Estimates, from a fitted model

ML-estimated room-temperature thermal conductivity [W/(cm K)]:
YNO4: 0.044
SrMgSiO4: 0.023
cubic CuCo0.37Sn1.63S4 (Fd-3m): 0.011
Eu2Pt2O7: 0.067
BaSiAg2Se4: 0.0047
Eu1.6Al0.4W3O12: 0.029
Ge0.1Zn0.9S: 0.044
SnMnAsF: 0.030
CeZn0.8Ge0.3Sb1.7: 0.010
BiO3: 0.061
MgMnAg: 0.29
TmPtSb: 0.030
Na2Eu2Pd3S10: 0.018
KSnZn: 0.049
Cd4ErLa3O10 (Cm): 0.015
BiS0.98Se0.02I: 0.0073
NaCaF3: 0.037
CaTe3RuCl18: 0.0070
Ba0.29Sr0.71SnO3: 0.032
Li1.94Na0.06AgSbI6: 0.0032
Sr2SnGe2: 0.11
NaAgS: 0.009
TlFeO2: 0.035
CsAg2Cl3: 0.0019